The Ge_Ni defect in nickel(IV) oxide [P-3m1] was studied in an ML model of the study of a defect (r2SCAN+rVV10, against HSE06's band edges) (remark: further charges may be stable), where its defect formation energy E_f (E_F at midgap, most favorable chemical potentials) equals 0.53 eV.
Within ML-r2SCAN+rVV10, CaIn2Te4 [P4/nbm] is found to have a m_h* of 0.58 mₑ.
Within ML-r2SCAN+rVV10, Fm-3m CaS(100)/C2/m SrBi2O4(100) (remark: this method failed a lab check) is found to have a work of interfacial separation of 0.34 J m-2.
Within ML-r2SCAN+rVV10, non-crystalline Si–B–P–O (16.3 at.% Si, 13.2 at.% B, 5.2 at.% P and 65.3 at.% O) (remark: a learned potential made the glass) is found to have an elastic modulus of 46.0 GPa.
crystalline YWN2/Al2O3 was studied in ML-r²SCAN (remark: a learned potential made the glass; this method failed a lab check), where its WF_eff equals 3.86 eV.
the Zn(0001)/WSSe monolayer (S side down) junction was studied in ML-r2SCAN+rVV10, where its unrelaxed separation energy per unit area equals 0.45 J m-2.
K6Nd6ZnS13 [P21/c] was studied in ML-r2SCAN+rVV10, where its E_form equals -2.02 eV per atom.
Pm-3m PrHg(110) deposited on Fm-3m SrO(100), lattice match 2 was studied in ML-r2SCAN+rVV10 with HSE06 band edges (remark: this method failed a lab check; 4f levels left out), where its n-SBH equals 0.72 eV.
The (101) surface of Fe2RuPt8 [C2/m] was studied in ML-r²SCAN, where its work function equals 5.12 eV.
Within ML-QSGW, niobium oxide phosphate [Pca21] is found to have an estimated energy band gap of 6.55 eV.
Within ML-r²SCAN, LiSr3In [P-1] is found to have an estimated energy band gap of 0.00 eV.
Cmcm BaPdS2(010)/Fm-3m CaSe(100) was studied in ML-r2SCAN+rVV10 (remark: this method failed a lab check), where its work of interfacial separation equals 0.48 J m-2.
The (100) surface of Bi2ZnO4 [Cc] was studied in ML-r²SCAN, where its specific surface energy equals 0.46 J m-2.
Ba5Zr3Ge6SiWO28 [Pm] was studied in ML-r²SCAN, where its high-frequency dielectric constant ε_∞ (r2SCAN) equals 3.37.
Ba4Ca4Cu3F22 [C2] was studied in ML-PBEsol+U, where its static dielectric constant κ equals 10.9.
Within ML-r²SCAN, IrSi on InAlP2(110) is found to have an interface energy per unit area of 1.26 J m-2.
W3CAs [R3m] was studied in ML-GGA-PBEsol, where its elastic shear modulus equals 127 GPa.
Within ML-r2SCAN+rVV10, non-crystalline Ga–In–Zr–O (15.7 at.% Ga, 14.6 at.% In, 8.1 at.% Zr and 61.6 at.% O) (remark: a learned potential made the glass) is found to have a formation energy of -2.30 eV per atom.
CaO3 [Aea2] was studied in ML-r²SCAN, where its ε_∞ equals 2.94.
Gd(OH)2Cl [P21/m] was studied in ML-r²SCAN, where its m_h* equals 1.91 mₑ.
Within an ML model of the study of a defect (r2SCAN, against HSE06's band edges), interstitial H in Sr3Nb2O8 [R-3m] (remark: further charges may be stable) is found to have a defect formation energy E_f (E_F at midgap, most favorable chemical potentials) of 0.73 eV.
Within ML-r²SCAN, LiAgCdGeS4 [I-4] is found to have an estimated energy band gap of 1.91 eV.
The Sn_Se defect in Sr2SnSe4 [Ama2] was studied in ML-r2SCAN+rVV10 with HSE06 band edges (remark: further charges may be stable), where its acceptor level (-1/0) above E_v equals 2.05 eV.
Within ML-r2SCAN+rVV10, amorphous Si67Ga33 oxynitride with 59% N (remark: a learned potential made the glass) is found to have a formation energy of -1.55 eV per atom.